Calculated results with some random noise added

Formula; Space group; Case; Functional; Remark; Result
4H-SiC; -; phosphorus in place of one carbon atom next to interstitial hydrogen; approximate HSE06; -; binding energy with the Fermi level at the valence band's top -0.67 eV
crystalline InGaZnO4, with Ga and Zn ordered in rows; -; W_In substitution paired with a H interstitial; approximate HSE06; -; energy lowering upon pairing, W_In(+1) + H_i(+1) → W_In–H_i(+2) 0.03 eV
wurtzite GaN; -; Cd_Ga-Li_Ga complex; approximate HSE06; -; pair binding energy at total charge -3 -1.07 eV
cubic BN; -; O on N's site next to a vacancy of N; approximate HSE06; "O_N–v_N can rearrange into a lower defect; v_N can rearrange into a lower defect"; energy released by the reaction O_N(+1) + v_N(-1) → O_N–v_N(0) 2.48 eV
β-Ga2O3; -; Si on Ga's site next to a vacancy of O; approximate HSE06; Si_Ga–v_O(+3) has rearranged away from the named sites; binding energy (positive if they attract) (Fermi level at mid-gap) -0.52 eV
alpha-Al2O3; R-3c; C_O-Zn_Al pair; approximate HSE06; -; binding energy for all-neutral constituents 2.6 eV